| compound | method | unrelaxed work of separation [J/m²] |
|---|---|---|
| NiSi₂(110) contact to ML SnO | ML-r2SCAN+rVV10 | 0.92 |
| Ta(110) contact to ML MoSi₂N₄ | ML-r2SCAN+rVV10 | 0.35 |
| monolayer MoSSe (S side down) on CoSi2(111) | ML-r2SCAN+rVV10 | 0.41 |
| Pd(111) contact to ML WSSe (Se side down) | ML-r2SCAN+rVV10 | 1.16 |
| Nb(110) contact to ML ZrS₃ | ML-r2SCAN+rVV10 | 5.96 |
| monolayer MoSi2N4 on Nb(110) | ML-r2SCAN+rVV10 | 0.49 |
| Sn(101) contact to ML WSi₂N₄ | ML-r2SCAN+rVV10 | 0.29 |
| monolayer InSe on Ag(100) | ML-r2SCAN+rVV10 | 0.60 |
| NiSi₂(111) contact to ML HfSe₂ | ML-r2SCAN+rVV10 | 0.58 |
| CoSi₂(111) contact to ML MoSe₂ | ML-r2SCAN+rVV10 | 0.40 |
| TiS₂ contact to ML MoTe₂ | ML-r2SCAN+rVV10 | 0.32 |
| monolayer α-In2Se3 (octahedral In down) on Pb(110) | ML-r2SCAN+rVV10 | 0.55 |